{"formula": "β-In0.25Ga1.75O3/β-AlIn0.5Ga0.5O3 on β-Al1.25In0.5Ga0.25O3(−201)", "xc": "an ML model of a dielectric-dependent hybrid with spin–orbit coupling", "remark": "this method failed a lab check", "valence band step from β-AlIn0.5Ga0.5O3 to β-In0.25Ga1.75O3 [eV]": -0.1}
{"formula": "interface of β-Ga1.75In0.25O3 with β-AlGaO3, coherently strained to (001)-oriented β-Al0.5Ga1.5O3", "xc": "an ML model of a dielectric-dependent hybrid with spin–orbit coupling", "remark": "this method failed a lab check", "valence band step from β-AlGaO3 to β-In0.25Ga1.75O3 [eV]": 0.2}
{"formula": "interface of PbSnO3 with Ba0.5Sr0.5Zr0.75Sn0.25O3, coherently strained to (001)-oriented KTaO3", "xc": "an ML model of a dielectric-dependent hybrid with spin–orbit coupling", "remark": "this method failed a lab check", "valence band step from Ba0.5Sr0.5Zr0.75Sn0.25O3 to PbSnO3 [eV]": 1.0}
{"formula": "Ba0.5Sr0.5HfO3/SrGeO3 on Y0.5Bi0.5Sc0.25Lu0.75O3(001)", "xc": "an ML model of a dielectric-dependent hybrid with spin–orbit coupling", "remark": "this method failed a lab check", "valence band step from SrGeO3 to Ba0.5Sr0.5HfO3 [eV]": -0.6}
{"formula": "interface of PbZrO3 with SrSn0.25Zr0.75O3, coherently strained to (001)-oriented KTaO3", "xc": "an ML model of a dielectric-dependent hybrid with spin–orbit coupling", "remark": "this method failed a lab check", "valence band step from SrZr0.75Sn0.25O3 to PbZrO3 [eV]": 1.4}
{"formula": "interface of β-AlGaO3 with β-Ga1.25Al0.75O3, coherently strained to (−201)-oriented β-In0.25Ga1.75O3", "xc": "an ML model of a dielectric-dependent hybrid with spin–orbit coupling", "remark": "this method failed a lab check", "valence band step from β-Al0.75Ga1.25O3 to β-AlGaO3 [eV]": -0.1}
{"formula": "interface of YScO3 with AgTaO3, coherently strained to (001)-oriented SrTiO3", "xc": "an ML model of a dielectric-dependent hybrid with spin–orbit coupling", "remark": "this method failed a lab check", "valence band step from AgTaO3 to YScO3 [eV]": -0.7}
{"formula": "interface of Pb0.5Ba0.5ZrO3 with BaGe0.5Sn0.5O3, coherently strained to (001)-oriented BiScO3", "xc": "an ML model of a dielectric-dependent hybrid with spin–orbit coupling", "remark": "this method failed a lab check", "valence band step from BaSn0.5Ge0.5O3 to Ba0.5Pb0.5ZrO3 [eV]": 0.8}